These calculated values have been blurred a little, so none is exact

A single C atom replacing O and C occupying one O site on neighbouring sites in α-Al2O3 (R-3c) was studied in approximate HSE06 (remark: a level of C_O–C_O may be missing), where its binding energy (positive if they attract) (C_O(-1) + C_O(-1) → C_O–C_O(-2)) equals 0.69 eV.
Within approximate HSE06, the N_O-Sn_Si pair in low quartz (SiO2) is found to have a defect-pair binding energy for N_O(+1) + Sn_Si(0) → N_O–Sn_Si(+1) of 0.19 eV.
Within approximate HSE06, the C_Si-V_Si pair in SiGe, ordered as zinc blende (the real alloy is random) (remark: C_Si–v_Si(0) can rearrange into a lower defect; C_Si–v_Si can rearrange into a lower defect; C_Si(0) can rearrange into a lower defect) is found to have a binding energy (positive if they attract) (C_Si(0) + v_Si(0) → C_Si–v_Si(0)) of 0.31 eV.
Within approximate HSE06, one Nb atom in place of a host Hf atom immediately neighbouring Sn on the Hf sublattice in monoclinic HfO2 is found to have a pair binding energy at total charge +1 of 0.2 eV.